Estimated by a model fitted to DFT

Calculations on a vanadium interstitial neighboring a N substitutional on O in ceria (CeO₂) (Fm3̄m) with ML-predicted HSE06 yield a binding energy (positive if they attract) (N_O(-1) + vanadium_i(+2) → N_O–vanadium_i(+1)) of 1.03 eV. Calculations on C substituting for Ga and substitutional Na on the Ga site on neighbouring sites in wurtzite GaN with estimated HSE06 yield a binding energy (positive if they attract) (Fermi level at the valence band's top) of 1.49 eV. With estimated HSE06, we obtain for the Cl-on-N substitution as a nearest neighbour of a single H interstitial in c-BN a binding energy at E_F = mid-gap of 0.88 eV. Calculations on Sn occupying one Ga site immediately neighbouring Se at a site normally held by O in beta-Ga2O3 (C2/m) with surrogate HSE06 yield a binding energy (positive if they attract) (Fermi level at the host's own trapped hole's level) of -1.69 eV. With ML-HSE06, we obtain for Sn at a site normally held by Hf and the Mo_Hf substitutional defect on neighbouring sites in monoclinic HfO2 (P21/c) a binding energy of the pair in charge state -3 of -0.33 eV. With ML-HSE06, we obtain for Ti on the Si sublattice in the first coordination shell of the K_i defect in zircon-type ZrSiO4 an energy gain upon Ti_Si(-1) + K_i(0) → Ti_Si–K_i(-1) of 1.28 eV. Calculations on N on O's site next to S on O's site in wurtzite ZnO (P63mc) with estimated HSE06 yield an energy released by the reaction N_O(-1) + S_O(0) → N_O–S_O(-1) of -0.02 eV. With ML-estimated HSE06, we obtain for substitutional Mg on the Ga site and interstitial N on neighbouring sites in zinc-blende GaAs a complex binding energy, Mg_Ga(-1) + N_i(+1) → Mg_Ga–N_i(0) of 0.79 eV.